These calculated values have been blurred a little, so none is exact.

Approximate HSE06 segregation energy from bulk GaN for interstitial Cu at the AlN/GaN(0001) interface (2.85 × 10¹⁴ atoms per square centimeter): 0.2 eV.
As for Sn_Ge or Sn_Si at the Si0.5Ge0.5/Si(110) interface (0.6 × 10¹⁴ atoms per square centimeter) (remark: the alloy is an ordered stand-in), the interface segregation energy E_seg with respect to bulk Si with approximate r2SCAN comes out at -0.09 eV.
What does approximate HSE06 give for the segregation energy from bulk InP of interfacial B occupying Al or In lattice sites in the In0.5Al0.5As/InP(001) heterostructure (1.43 × 10¹⁴ atoms per square centimeter)? about -0.14 eV.
Checked the approximate HSE06 segregation energy from bulk Si0.5Ge0.5 for Tl_Ge or Tl_Si at the Si0.5Ge0.5/Si(001) interface (1.69 × 10¹⁴ atoms per square centimeter) (remark: the alloy is an ordered stand-in) and got 0.07 eV.
We consider Se incorporated on Ge or Si sites at the boundary between the Ge layer and the underlying Si(110) (1.59 × 10¹⁴ atoms per square centimeter), for which the approximate r2SCAN interface segregation energy E_seg with respect to bulk Si is about -0.08 eV.
Approximate r2SCAN interface segregation energy E_seg with respect to bulk Si for Na as an interstitial at the interface of Si0.75Ge0.25 on Si(001) (0.84×10¹⁴ per cm²) (remark: the alloy is an ordered stand-in): -0.20 eV.
Next is interfacial Ge occupying Ga or In lattice sites in the In0.5Ga0.5P/GaAs(001) heterostructure (1.56 × 10¹⁴ atoms per square centimeter), where approximate HSE06 puts the segregation energy from bulk GaAs at about -0.10 eV.
Question: For B_Ge or B_Si at the Si0.5Ge0.5/Si(110) interface (1.19 × 10¹⁴ atoms per square centimeter) (remark: the alloy is an ordered stand-in), what is the segregation energy from bulk Si0.5Ge0.5 in approximate HSE06? Answer: 0.07 eV.
Checked the approximate HSE06 segregation energy from bulk In0.25Ga0.75As for interfacial Si occupying Ga or In lattice sites in the In0.25Ga0.75As/GaAs(001) heterostructure (1.56 × 10¹⁴ atoms per square centimeter) and got 0.0 eV.
We report the approximate HSE06 segregation energy from bulk GaAs for interfacial Sc occupying Al or Ga lattice sites in the AlAs/GaAs(001) heterostructure (1.56 × 10¹⁴ atoms per square centimeter) as about -0.09 eV.
Evaluating the interface segregation energy E_seg with respect to bulk Si for Cu as an interstitial at the interface of Si0.5Ge0.5 on Si(001) (0.84×10¹⁴ per cm²) (remark: another sort of site lies lower; the alloy is an ordered stand-in) with approximate r2SCAN gives about 0.0 eV.
With the approximate r2SCAN functional, the segregation energy from bulk Si0.5Ge0.5 for Ga_Ge or Ga_Si at the Si0.5Ge0.5/Si(111) interface (0.65 × 10¹⁴ atoms per square centimeter) (remark: the alloy is an ordered stand-in) works out to about 0.03 eV.
The value we adopt for the approximate r2SCAN interface segregation energy E_seg with respect to bulk Si of N incorporated on Ge or Si sites at the boundary between the Ge layer and the underlying Si(110) (1.59 × 10¹⁴ atoms per square centimeter) (remark: another sort of site lies lower) is about -0.14 eV.
Going by approximate HSE06, the segregation energy from bulk Si0.5Ge0.5 for Zn in place of Ge or Si at the interface of Si0.5Ge0.5 on Ge(001) (1.55×10¹⁴ per cm²) (remark: the alloy is an ordered stand-in) should be about -0.4 eV.
Approximate HSE06 interface segregation energy E_seg with respect to bulk Ge for Br_i at the Ge/Si(111) heterointerface (1.95 × 10¹⁴ atoms per square centimeter) (remark: another sort of site lies lower): -0.04 eV.
For interstitial F at the In0.25Ga0.75N/GaN(0001) interface (2.85 × 10¹⁴ atoms per square centimeter), the segregation energy from bulk In0.25Ga0.75N at the approximate HSE06 level of theory is 0.04 eV.
For the segregation energy from bulk In0.5Al0.5As of interfacial S occupying As or P lattice sites in the In0.5Al0.5As/InP(001) heterostructure (0.72 × 10¹⁴ atoms per square centimeter), approximate r2SCAN yields -0.12 eV.
